These calculated values have been blurred a little, so none is exact

C (Fd-3m), nearest-neighbor pair of the C vacancy and Mg in place of one C atom
functional: approximate HSE06
position of the -1/-2 level above the VBM: 3.26 eV

Si2N2O (Cmc21), O substituting for N paired with interstitial H
functional: approximate HSE06
remark: the host may rearrange around O_N–H_i(-2)
E(0/-2) − E_VBM: 5.59 eV

monoclinic HfO2, La on Hf's site next to Si on Hf's site
functional: approximate HSE06
remark: the host may rearrange around La_Hf–Si_Hf(+2)
transition level for +2/0 relative to the VBM: 0.39 eV

ZrO2 (P21/c), vacancy-mediated F_O (V_O partner) carrying total charge +1, monoclinic
functional: approximate r2SCAN
kinetic barrier to long-range diffusion (within the (1 0 0) plane): 2.64 eV

β-Si3N4, complex of Hf on the Si site and a Hf atom occupying a Si site
functional: approximate HSE06
energy released by the reaction Hf_Si(0) + Hf_Si(0) → Hf_Si–Hf_Si(0): -0.14 eV

α-SnO, single F atom replacing O and K occupying one Sn site on neighbouring sites
functional: approximate HSE06
Fermi-level-dependent binding energy at the conduction band's bottom: 0.68 eV

silicon, C on Si's site next to a vacancy of Si
functional: approximate HSE06
binding energy (Fermi level at the valence band's top): 0.48 eV

GaAs (F-43m), Se on As moving with a neighbouring V_As in the +2 charge state, zinc-blende
functional: approximate HSE06
remark: The guest and the vacancy have formal charges of one sign, so they may repel, and be kept together only by the definition
diffusion barrier (in all three dimensions): 2.43 eV

rutile GeO2 (P42/mnm), Al atom occupying a Ge site paired with a vacancy on the O site
functional: approximate HSE06
complex binding energy, Al_Ge(-1) + v_O(0) → Al_Ge–v_O(-1): 0.57 eV

wurtzite AlN, Hf on Al's site next to S on N's site
functional: approximate HSE06
binding energy for Hf_Al(0) + S_N(0) → Hf_Al–S_N(0): 0.96 eV

β-Ga2O3, substitutional lithium on the gallium sublattice paired with nitrogen in place of one oxygen atom
functional: approximate HSE06
pair binding energy at total charge 0: 1.94 eV

2H-WSe2 (P63/mmc), single W vacancy with a single Cl atom replacing Se as its nearest neighbour
functional: approximate HSE06
binding energy with pair and constituents neutral: 2.71 eV

θ-Al2O3, F occupying one O site next to a single F atom replacing O
functional: approximate HSE06
complex binding energy with E_F at mid-gap: -0.05 eV

wurtzite GaN, nearest-neighbour configuration of Ca on the Ga sublattice and a single Ga vacancy
functional: approximate HSE06
remark: the host may rearrange around Ca_Ga–v_Ga(0); the host may rearrange around Ca_Ga–v_Ga(-1); Ca_Ga–v_Ga can rearrange into a lower defect
0/-1 charge-state transition energy above the VBM: 1.65 eV

4H-SiC, 1NN complex of a vacant Si site with H at an interstitial site
functional: approximate HSE06
remark: v_Si–H_i can rearrange into a lower defect; v_Si can rearrange into a lower defect
binding energy (positive if they attract) (between neutral defects): 5.5 eV

anatase TiO2, Al on Ti's site next to Nb on Ti's site
functional: approximate HSE06
binding energy (positive if they attract) (between neutral defects): 2.88 eV

Hf0.5Zr0.5O2 in hafnia's polar orthorhombic form, with Hf and Zr in alternate (001) planes, Ta_Hf substitutional defect with the O monovacancy as its nearest neighbour
functional: approximate HSE06
energy of the 0/-1 transition above the valence band top: 4.91 eV

bixbyite In2O3 (Ia-3), O vacancy beside Sn at an In site
functional: approximate HSE06
thermodynamic +3/+1 level above the valence band: 2.43 eV

BeO (P63mc), mobile interstitial Mo [+2], wurtzite, unpaired electrons: 2
functional: approximate r2SCAN
activation energy for migration (within the (0 0 1) plane): 1.85 eV

Cu, Au_Cu with a neighbouring V_Cu, fcc
functional: approximate r2SCAN
energy barrier for diffusion (excluding formation) (in all three dimensions): 0.81 eV

zinc-blende CdTe (F-43m), first-neighbour pair formed by Ag occupying one Cd site and the V_Cd defect
functional: approximate HSE06
remark: Ag_Cd–v_Cd can rearrange into a lower defect
transition level above valence band (0/-1): 0 eV

rutile SnO2, F substituting for O next to a missing Sn atom
functional: approximate HSE06
remark: F_O–v_Sn can rearrange into a lower defect; v_Sn can rearrange into a lower defect
binding energy of the pair in charge state -2: 2.44 eV

germanium, P_Ge-S_Ge pair
functional: approximate HSE06
binding energy at E_F = mid-gap: 0.88 eV

zinc-blende GaP, Li interstitial [+1]
functional: approximate r2SCAN
activation energy for migration (in all three dimensions): 0.75 eV